According to an ML model of the study of adsorption in HSE06+D4 (starting from r2SCAN's structures), the (01-15) surface of Zr4NbMn3 (R-3m) has an adsorption energy of H by HSE06+D4 of -1.16 eV.
At the ML-BEEF-vdW, on RPBE's structures level, the (102) surface of TaNi2Sb2 (Pnma) shows an adsorption energy of H by BEEF-vdW of -0.32 eV.
At the ML model of the study of adsorption in HSE06+D4 (starting from r2SCAN's structures) level, the (110) surface of Sc3Ru4Sn (Im-3m) shows an adsorption energy of H by HSE06+D4 of -1.41 eV.
According to ML-RPBE, the (100) surface of Ni2Zn3Ge (Fd-3m) has an adsorption energy of O by RPBE of 0.34 eV.
According to ML-r2SCAN meta-GGA, the (100) surface of InAlO3 (C2/m) has an adsorption energy of OH by r2SCAN of 2.44 eV.
At the ML-BEEF-vdW, on RPBE's structures level, the (111) surface of Si8Ga7Ge5 (P1) shows an adsorption energy of O by BEEF-vdW of -0.89 eV.
According to ML-RPBE, the (10-14) surface of Mn3Si8Ag3S4 (R-3m) has an adsorption energy of N by RPBE of -0.04 eV.
According to an ML model of the study of adsorption in HSE06 (starting from r2SCAN+rVV10's structures), the (101) surface of BeAl2Se4 (P21/m) has an adsorption energy of CO by HSE06 of -0.56 eV.
According to ML-RPBE, the (11-3) surface of TiNi3Ge2 (C2/m) has an adsorption energy of Cl by RPBE of -1.44 eV.
According to ML-r2SCAN meta-GGA, the (110) surface of Ga2InAs3 (Pmn21) has an adsorption energy of O by r2SCAN of 0.98 eV.
At the ML model of the study of adsorption in HSE06 (starting from r2SCAN's structures) level, the (001) surface of Na8AlGe7As8 (Pmm2) shows an adsorption energy of CO by HSE06 of -0.11 eV.
According to ML-r2SCAN meta-GGA, the (100) surface of Ca2ZnGeBi2Pt12 (P4/nmm) has an adsorption energy of O by r2SCAN of 0.34 eV.
According to an ML model of the study of adsorption in HSE06 (starting from r2SCAN's structures), the (010) surface of YMg11Pt (C2/m) has an adsorption energy of CO by HSE06 of -1.23 eV.
According to an ML model of the study of adsorption in HSE06+D4 (starting from r2SCAN+rVV10's structures), the (010) surface of Fe15Ir4Pd6Rh15 (Pmma) has an adsorption energy of S by HSE06+D4 of -2.06 eV.
At the ML model of the study of adsorption in HSE06 (starting from r2SCAN+rVV10's structures) level, the (010) surface of ZnIn2SnP4 (Pc) shows an adsorption energy of H by HSE06 of -0.07 eV.
At the ML model of the study of adsorption in HSE06 (starting from r2SCAN's structures) level, the (001) surface of Cd3Pt2Fe4 (I4/mmm) shows an adsorption energy of H by HSE06 of 0.21 eV.
According to ML-r2SCAN meta-GGA, the (100) surface of Ca2AuP (Amm2) has an adsorption energy of NH3 by r2SCAN of -0.82 eV.
At the ML model of the study of adsorption in HSE06+D4 (starting from r2SCAN's structures) level, the (102) surface of NiAs2 (Pnma) shows an adsorption energy of N by HSE06+D4 of 1.60 eV.
According to ML-r2SCAN meta-GGA, the (101) surface of Mg2Cu2Ge (Fdd2) has an adsorption energy of H by r2SCAN of -0.48 eV.
At the ML model of the study of adsorption in HSE06 (starting from r2SCAN's structures) level, the (0001) surface of TaLuPbC (P-3m1) shows an adsorption energy of H by HSE06 of -1.21 eV.
According to ML-r2SCAN meta-GGA, the (104) surface of HgMoO4 (P-1) has an adsorption energy of O by r2SCAN of 3.68 eV.
At the ML-RPBE level, the (111) surface of CsLi2AlO3 (Ama2) shows an adsorption energy of N by RPBE of 1.52 eV.
According to ML-r2SCAN meta-GGA, the (130) surface of YPdAu (Cmcm) has an adsorption energy of Cl by r2SCAN of -2.35 eV.
At the ML-BEEF-vdW, on RPBE's structures level, the (11-1) surface of Sr2Ni2Si (C2/m) shows an adsorption energy of OOH by BEEF-vdW of 1.21 eV.
At the ML-BEEF-vdW, on RPBE's structures level, the (001) surface of La4CSn2 (I4/mmm) shows an adsorption energy of O by BEEF-vdW of -1.26 eV.
According to an ML model of the study of adsorption in HSE06+D4 (starting from r2SCAN's structures), the (100) surface of CuVC4N4 (P-43m) has an adsorption energy of H by HSE06+D4 of 0.02 eV.
At the ML model of the study of adsorption in HSE06+D4 (starting from r2SCAN+rVV10's structures) level, the (100) surface of Nb9PtAu8Sn5Ge4 (I-4m2) shows an adsorption energy of H2O by HSE06+D4 of -0.89 eV.
At the ML-RPBE level, the (31-1) surface of La3Pd3Cu (C2/m) shows an adsorption energy of H by RPBE of -0.46 eV.
According to ML-r2SCAN meta-GGA, the (20-1) surface of La4N2S (C2/m) has an adsorption energy of H by r2SCAN of -1.09 eV.
At the ML-RPBE level, the (112) surface of CoNi6As (P4/nmm) shows an adsorption energy of H by RPBE of -0.56 eV.
According to ML-r2SCAN meta-GGA, the (10-10) surface of Sc4ZnN3 (P63/mmc) has an adsorption energy of OH by r2SCAN of -2.55 eV.
According to ML-RPBE, the (113) surface of SrCa2YbB22 (P4/mmm) has an adsorption energy of C by RPBE of 2.38 eV.